Calculated results with some random noise added

crystal  symmetry  case  theory  remark  result
TiO2  I41/amd  B migration by the interstitial mechanism, anatase, charge +3  approximate HSE06  -  migration barrier (in all three dimensions) 0.91 eV
Al2O3  C2/m  F on O moving with a neighbouring V_O [+1], θ-phase  approximate HSE06  At the highest saddle the closed shell isn't the lowest electronic state  kinetic barrier to long-range diffusion (along [0 1 0]) 3.97 eV
AlN  -  Fe_Al-V_Al pair in the -3 charge state, wurtzite, unpaired electrons: 5  approximate r2SCAN  -  activation energy for migration (within the (0 0 1) plane) 1.66 eV
GaSb  F-43m  Pt_i with charge 0, zinc-blende  approximate HSE06  -  migration barrier (in all three dimensions) 0.47 eV
AlAs  F-43m  In migration by the interstitial mechanism, zinc-blende, charge +1  approximate HSE06  -  hopping barrier for long-range diffusion (in all three dimensions) 0.86 eV
hafnon, HfSiO4  -  diffusing Ga interstitials in the +3 charge state  approximate r2SCAN  -  rate-limiting migration barrier (along [0 0 1]) 0.13 eV
BeO  P63mc  -1 state of N_O with a neighbouring V_O, wurtzite  approximate r2SCAN  At the highest saddle the closed shell isn't the lowest electronic state  migration enthalpy (within the (0 0 1) plane) 5.01 eV
orthorhombic YF3  -  C interstitial in the +4 charge state  approximate r2SCAN  -  migration enthalpy (along [0 1 0]) 1.95 eV
HfO2  -  interstitial Sn in the +4 charge state, monoclinic  approximate r2SCAN  -  migration energy (within the (-1 0 2) plane) 2.2 eV
CaF2  -  Cd on the Ca site paired with a Ca vacancy in the -2 charge state, fluorite-type  approximate r2SCAN  -  migration enthalpy (in all three dimensions) 2 eV
WS2  -  Mo_int carrying total charge 0, bulk 2H  approximate r2SCAN  r2SCAN's barrier changed by -0.24 eV from the smaller supercell to the larger, so it may not be converged in the cell's size; In r2SCAN, at the lowest form or the saddle, the supercell's whole layers have slid past each other by 0.3 Å, which one atom in a real crystal can't cause, so the real barrier may differ  migration barrier (within the (0 0 1) plane) 0.25 eV
orthorhombic Si2N2O  -  Cl_i, q = -1  approximate r2SCAN  -  migration barrier (along [0 0 1]) 0.73 eV
Si3N4  P63/m  O migration by the interstitial mechanism, β-phase, charge 0  approximate r2SCAN  -  migration enthalpy (along [0 0 1]) 1.65 eV
ZnTe  -  Zn-site Al with an adjacent Zn vacancy in the -1 charge state, zinc-blende  approximate r2SCAN  -  long-range migration barrier (in all three dimensions) 1.12 eV
In2O3  Ia-3  Y(In) diffusing via V(In), q = -3, bixbyite  approximate r2SCAN  -  rate-limiting migration barrier (in all three dimensions) 2.62 eV
NiSi2  -  Ti on the Ni site paired with a Ni vacancy, fluorite-type  approximate r2SCAN  In r2SCAN the search met a form with two or more host atoms on other elements' sites, 1.3 eV under the path's top; The r2SCAN search in 96 sites also met a path whose top is at only about 2.2 eV  diffusion barrier (at least along [1 0 1]) 2.97 eV
LiTaO3  R3c  Ag migration by the interstitial mechanism, rhombohedral, charge +1  approximate r2SCAN  -  hopping barrier for long-range diffusion (in all three dimensions) 2.41 eV
β-Ga2O3  -  Zr_Ga with a neighbouring V_Ga, q = -2  approximate HSE06  r2SCAN's barrier changed by -0.36 eV from the smaller supercell to the larger, so it may not be converged in the cell's size  diffusion barrier (along [0 1 0]) 2.18 eV
GaAs  -  Ga-site Be with an adjacent Ga vacancy carrying total charge -4, zinc-blende  approximate r2SCAN  The guest and the vacancy have formal charges of one sign, so they may repel, and be kept together only by the definition  rate-limiting migration barrier (in all three dimensions) 1.83 eV
germanium  -  B on interstitial sites, q = +1  approximate r2SCAN  -  long-range migration barrier (in all three dimensions) 0.73 eV
SiC  P63mc  -1 state of Ga_Si with a neighbouring V_Si, 4H, unpaired electrons: 2  approximate HSE06  -  migration barrier (within the (0 0 1) plane) 5.7 eV
La2O3  P-3m1  interstitial Co atom with charge +1, hexagonal, unpaired electrons: 2  approximate r2SCAN  -  migration energy (within the (0 0 1) plane) 1.03 eV
bulk 2H-MoS2  -  C(i) [0]  approximate r2SCAN  -  migration enthalpy (within the (0 0 1) plane) 1.69 eV
Ti  -  Al_Ti bound to a nearest-neighbour Ti vacancy, hcp  approximate r2SCAN  -  migration enthalpy (within the (0 0 1) plane) 0.8 eV